1. intermetallic Y4RuIn3 (Im-3m, No. 229): ML-DFT (r2SCAN) largest phonon band gap 4 1/cm
2. Be6MgGe2Se9 (Pmn2_1, No. 31): ML-r2SCAN+rVV10 largest phonon band gap 108 1/cm
3. barium silver oxide BaAg2O2 (I-4, No. 82): ML-DFT (r2SCAN) largest phonon band gap 96 1/cm
4. Fe3Co14O19 (Cmmm): ML-r2SCAN+U largest phonon band gap 0 1/cm
5. MoSnTeO6 (P2_12_12, No. 18): ML-r2SCAN+U+rVV10 largest phonon band gap 128 1/cm
6. HfSi3As4O18 (Cm, No. 8): ML-DFT (r2SCAN) largest phonon band gap 164 1/cm
7. nickel tantalum fluoride NiTa2F12 (P-1, No. 2): ML-r2SCAN+U+rVV10 largest phonon band gap 95 1/cm
8. ordered Mg0.5Zn0.5TiAuF8 (P-1, No. 2): ML-r2SCAN+U largest phonon band gap 23 1/cm